Estimated by a model fitted to DFT

Be(0001) [P6₃/mmc] on a TbMg(100) [Pm-3m] substrate by surrogate r2SCAN+rVV10 -> work of separation 2.57 J/m²
Cr(110)/B-terminated aluminium diboride-type TaB₂(0001) stack by surrogate r2SCAN+rVV10 (remark: this method has passed no lab check, and failed one on pairs that react) -> work of separation 4.65 J/m²
YCuO₂(11-20) [P6₃/mmc] on a BaZnF₄(010) [Cmc2₁] substrate by surrogate r2SCAN+rVV10 -> work of separation 0.8 J/m²
LiPb(01-12) [R-3m] on a Ca₂Al₂O₅(010) [Ima2] substrate by surrogate r2SCAN+rVV10 (remark: this method failed a lab check: work of separation) -> work of separation 1.3 J/m²